Estimated by a model fitted to DFT

Task: estimate the ML-estimated HSE06 result for Fe on Zr's site next to N on O's site in monoclinic ZrO2 (P21/c) (remark: shallow levels aren't counted).
Answer: transition level above valence band (+6/+5) 0.26 eV